Estimates from a network trained on simulations for materials that may not exist (not first-principles results).

Mo₂YbLiO₈ [C2, monoclinic] / ML-r²SCAN shifted to the HSE06 gap / reciprocal dispersive power: 42.3
Sr₂Na₃B₆O₁₂F [P6₃/m, hexagonal] / ML-r²SCAN shifted to the HSE06 gap / reciprocal dispersive power: 74
Ca₂PO₅H [P-1, triclinic] / ML-r²SCAN shifted to the HSE06 gap / reciprocal dispersive power: 72
Ca2SmGdO6 [P21/c] / ML-r²SCAN shifted to the HSE06 gap / reciprocal dispersive power: 35.1
VZr₃La₄PO₁₇ [P-1, triclinic] / ML-r²SCAN shifted to the HSE06 gap / reciprocal dispersive power: 35.9
LaDyO3 [P312] / ML-r²SCAN shifted to the HSE06 gap / reciprocal dispersive power: 41.7
PuCoBaO₅ [C2/c, monoclinic] / ML-r²SCAN+U shifted to the HSE06 gap / reciprocal dispersive power: 8.4
Rb₂N₃Br [P4/mbm, tetragonal] / ML-r²SCAN shifted to the HSE06 gap / reciprocal dispersive power: 33.3
RhKSiO₄ [Imma, orthorhombic] / ML-r²SCAN shifted to the HSE06 gap / reciprocal dispersive power: 21.9
Au₂Ba₅Se₈ [Cmce, orthorhombic] / ML-r²SCAN+rVV10 shifted to the HSE06 gap / reciprocal dispersive power: 7.0
S13H13YOSe [P-1] / ML-r²SCAN+rVV10 shifted to the HSE06 gap / reciprocal dispersive power: 13.1
C₆H₁₃NO₃ [P-1, triclinic] / ML-r²SCAN+rVV10 shifted to the HSE06 gap / reciprocal dispersive power: 67
C₁₈H₁₈MnN₈O₁₆ [P-1, triclinic] / ML-r²SCAN+rVV10 shifted to the HSE06 gap / reciprocal dispersive power: 16.7
Sr4H6O [P42/nmc] / ML-r²SCAN shifted to the HSE06 gap / reciprocal dispersive power: 21.7
ScCs₃C₂F₁₀ [P2₁, monoclinic] / ML-r²SCAN+rVV10 shifted to the HSE06 gap / reciprocal dispersive power: 70
VMgCuO₄ [Cmcm, orthorhombic] / ML-r²SCAN shifted to the HSE06 gap / reciprocal dispersive power: 6.8
C₁₇H₁₀ClBr₃O₂ [P-1, triclinic] / ML-r²SCAN+rVV10 shifted to the HSE06 gap / reciprocal dispersive power: 15.2
Dy2Ta6BiCl2O18F [Imma] / ML-r²SCAN+rVV10 shifted to the HSE06 gap / reciprocal dispersive power: 26.3
CdRb₄F₆ [R-3c, rhombohedral] / ML-r²SCAN+U shifted to the HSE06 gap / reciprocal dispersive power: 81
Nd2BaO2Se2 [P42/nmc] / ML-r²SCAN with independent particles and HSE06's gap / reciprocal dispersive power: 16.2
InC₃N₃H₆S₆ [P-1, triclinic] / ML-r²SCAN shifted to the HSE06 gap with spin–orbit coupling / reciprocal dispersive power: 13.8
KScCr2O8 [C2/m] / ML-r²SCAN with independent particles and HSE06's gap / reciprocal dispersive power: 15.7
RbNa2Li12Br15 [P2/c] / ML-r²SCAN shifted to the HSE06 gap / reciprocal dispersive power: 39.1
GaKRb₂F₆ [Fm-3m, cubic] / ML-r²SCAN shifted to the HSE06 gap / reciprocal dispersive power: 107